Learned estimates of DFT results for possibly hypothetical materials (not calculations).

ML-HSE06 + spin-orbit coupling gives the In0.4375Al0.5Ga0.0625As/In0.4375Al0.1875Ga0.375As0.875P0.125 interface on a (001) GaAs0.375Sb0.625 substrate (remark: this method failed a lab check) a conduction band discontinuity ΔEc (positive if higher in In0.4375Al0.1875Ga0.375As0.875P0.125) of -0.3 eV.
ML-HSE06 + spin-orbit coupling predicts that In0.875Al0.125Sb/HgSe on InSb(001) (remark: this method failed a lab check) has a conduction band discontinuity ΔEc (positive if higher in HgSe) of -1.1 eV.
ML-HSE06 + spin-orbit coupling predicts that the In0.8125Ga0.1875As0.8125P0.1875/Si0.34375Ge0.65625 interface on a (001) InP substrate (remark: this method failed a lab check) has a conduction band discontinuity ΔEc (positive if higher in Si0.34375Ge0.65625) of 0.2 eV.
ML-HSE06 + spin-orbit coupling predicts that the In0.0625Al0.9375N/In0.0625Al0.8125Ga0.125N interface on a (0001) AlN substrate (remark: this method failed a lab check) has a conduction band discontinuity ΔEc (positive if higher in In0.0625Al0.8125Ga0.125N) of -0.2 eV.
ML-HSE06 + spin-orbit coupling gives In0.4375Ga0.5625As/In0.25Al0.75As0.8125Sb0.1875 on InAs(001) (remark: this method failed a lab check) a conduction band discontinuity ΔEc (positive if higher in In0.25Al0.75As0.8125Sb0.1875) of 0.9 eV.
ML-HSE06 + spin-orbit coupling gives GaAs/In0.1875Al0.8125As on InAs0.8125P0.1875(001) (remark: this method failed a lab check) a conduction band discontinuity ΔEc (positive if higher in In0.1875Al0.8125As) of 0.7 eV.
ML-HSE06 + spin-orbit coupling predicts that the Ge0.875Sn0.125/Si0.75Ge0.25 interface on a (001) Si substrate (remark: this method failed a lab check) has a conduction band discontinuity ΔEc (positive if higher in Si0.75Ge0.25) of -0.2 eV.
ML-HSE06 + spin-orbit coupling predicts that the In0.4375Ga0.5625As0.6875P0.3125/In0.5Al0.5As0.625P0.375 interface on a (110) GaAs substrate (remark: this method failed a lab check) has a conduction band discontinuity ΔEc (positive if higher in In0.5Al0.5As0.625P0.375) of 0.2 eV.
ML-HSE06 + spin-orbit coupling predicts that Cd0.3125Mg0.6875S/In0.125Al0.875P0.8125Sb0.1875 on AlAs0.875Sb0.125(001) (remark: this method failed a lab check) has a conduction band discontinuity ΔEc (positive if higher in In0.125Al0.875P0.8125Sb0.1875) of 0.0 eV.
ML-HSE06 + spin-orbit coupling gives In0.8125Al0.1875Sb/In0.4375Al0.4375Ga0.125Sb on In0.75Ga0.25Sb(001) (remark: this method failed a lab check) a conduction band discontinuity ΔEc (positive if higher in In0.4375Al0.4375Ga0.125Sb) of 0.2 eV.
ML-HSE06 + spin-orbit coupling predicts that Zn0.3125Cd0.6875Se/In0.6875Al0.1875Ga0.125P on GaSb(001) (remark: this method failed a lab check) has a conduction band discontinuity ΔEc (positive if higher in In0.6875Al0.1875Ga0.125P) of 0.3 eV.
ML-HSE06 + spin-orbit coupling predicts that the Si0.0625Ge0.84375Sn0.09375/Si0.625Ge0.375 interface on a (001) Si0.75Ge0.25 substrate (remark: this method failed a lab check) has a conduction band discontinuity ΔEc (positive if higher in Si0.625Ge0.375) of -0.2 eV.
ML-HSE06 + spin-orbit coupling predicts that Si0.5625Ge0.4375/Zn0.6875Mg0.3125Se on GaAs(001) (remark: this method failed a lab check) has a conduction band discontinuity ΔEc (positive if higher in Zn0.6875Mg0.3125Se) of 0.3 eV.
ML-HSE06 + spin-orbit coupling predicts that the Si/In0.3125Ga0.6875As interface on a (001) In0.3125Ga0.6875As substrate (remark: this method failed a lab check) has a conduction band discontinuity ΔEc (positive if higher in In0.3125Ga0.6875As) of 0.3 eV.
ML-HSE06 + spin-orbit coupling gives the ZnSe0.3125Te0.6875/In0.875Ga0.125As0.6875P0.3125 interface on a (110) InP substrate (remark: this method failed a lab check) a conduction band discontinuity ΔEc (positive if higher in In0.875Ga0.125As0.6875P0.3125) of -1.0 eV.
ML-HSE06 + spin-orbit coupling predicts that Si0.90625Sn0.09375/Sn on Ge(001) (remark: this method failed a lab check) has a conduction band discontinuity ΔEc (positive if higher in Sn) of 0.5 eV.